Surrogate-model predictions

| compound | functional | remark | result |
|---|---|---|---|
| TaS2 (0001) covered by YPd3 (111) | ML-predicted r²SCAN+rVV10 | - | work of interfacial separation 2.1 J/m² |
| Cu (110) covered by Rh (111) | ML-predicted r²SCAN+rVV10 | - | work of interfacial separation 3.74 J/m² |
| Fe (100) covered by NbB (001) | ML-predicted r²SCAN+rVV10 | - | work of interfacial separation 4.09 J/m² |
| Ti9Se2 (100) covered by Ca (111) | ML-predicted r²SCAN+rVV10 | - | work of interfacial separation 1.83 J/m² |
| Cu2ZnSnS4 (100) covered by LaZn5 (10-10) | ML-predicted r²SCAN+rVV10 | this method failed a lab check: work of separation | work of interfacial separation 2.03 J/m² |
| tetragonal MoO2 (100) covered by ZrSi2 (010) | ML-predicted r²SCAN+rVV10 | - | work of interfacial separation 2.42 J/m² |
| Rb2Se (111) covered by Ta5Si3 (101) | ML-predicted r²SCAN+rVV10 | this method failed a lab check: work of separation | work of interfacial separation 0.83 J/m² |
| TmTl (110) covered by BaNbO3 (100) | ML-predicted r²SCAN+rVV10 | - | work of interfacial separation 1.91 J/m² |
| Fm-3m TaN(100) on P-62m Pd2Ge(10-10) | ML-predicted r²SCAN+rVV10 | - | work of interfacial separation 2.41 J/m² |
| La2Sn2O7 (100) covered by SiO2 (001) (P4_32_12) | ML-predicted r²SCAN+rVV10 | - | work of interfacial separation 2.97 J/m² |
| Ni (111)–Nb-ended NbB2 (0001) (aluminium diboride type) interface | ML-predicted r²SCAN+rVV10 | this method has passed no lab check, and failed one on pairs that react | work of separation (WoS) 5.31 J/m² |
| PrB6 (111) covered by Co2FeAl (111) | ML-predicted r²SCAN+rVV10 | - | work of interfacial separation 3.07 J/m² |
| YFeO3 (100) covered by SiC (110) (F-43m) | ML-predicted r²SCAN+rVV10 | - | work of interfacial separation 3.51 J/m² |
| NiF2 (110) covered by Nb3B4 (001) | ML-predicted r²SCAN+rVV10 | this method failed a lab check: work of separation | work of interfacial separation 1.31 J/m² |
| TiN (100) covered by MoP (0001) | ML-predicted r²SCAN+rVV10 | - | work of interfacial separation 3.17 J/m² |
| CdAs2 (110) covered by MnPt (101) | ML-predicted r²SCAN+rVV10 | this method failed a lab check: work of separation | work of interfacial separation 1.63 J/m² |